Output of a DFT surrogate for possibly hypothetical materials (not first-principles results)

[ML-r2SCAN+rVV10] ZrSnSe2S2 (C2): effective mass of holes = 0.68 m_0